| formula | space group | functional | static permittivity |
|---|---|---|---|
| NaSbS2 | R-3m, no. 166 | ML-HSE06+D3 | 108 |
| Zn3LaAlO6 | R3m, no. 160 | ML-r²SCAN | 12.9 |
| BaMg2Al4PdS9 | I-4 | ML-r²SCAN | 10.6 |
| Ca5Hg10S4O6 | Imm2 | ML-r²SCAN, with HSE06's ε∞ | 17.1 |
| CuBeO2 | P-4m2, no. 115 | ML-r²SCAN+U | 8.9 |
| K2ZrF6 | P-62m, no. 189 | ML-r²SCAN | 7.8 |
| Sr2CrSnO6 | C2/m, no. 12 | ML-r²SCAN+U and HSE06 | 26.4 |
| Ni8As6Pd2O27 | P1 | ML-r²SCAN+U, with HSE06's ε∞ | 8.9 |
| C5H4AgN2O6Re | P21/c | ML-r²SCAN+U, with HSE06's ε∞ | 5.67 |
| Be2Tl2Zn2GeSe7 | I-4, no. 82 | ML-HSE | 17.2 |
| GdLuGaCoO6 | P-1, no. 2 | ML-HSE | 17.8 |
| La2InGaO6 | P21/c | ML-r²SCAN+U and HSE06 | 23.2 |